# Predictions of a model fitted to DFT

Within ML-r²SCAN+rVV10 with HSE06 band edges, Ba2NF(0001) deposited on LuNbO4(010) is found to have a valence offset (film less substrate) of 4.08 eV.